Regarding Cr<sub>0.36</sub>Ru<sub>0.64</sub>, its ML-estimated elastic constant C44 is 300 gigapascals.
Regarding Rb<sub>3</sub>SrHfN<sub>3</sub> (R-3, No. 148), its ML-estimated band gap energy is 1.85 eV.
Regarding Cu<sub>2</sub>BiO<sub>4</sub> [I4<sub>1</sub>/a, No. 88], its ML-estimated lattice constant a is 6.95 Å.
Regarding Re<sub>2</sub>SiO<sub>6</sub> (R-3m, No. 166), its ML-estimated formation energy is -1.96 eV/atom.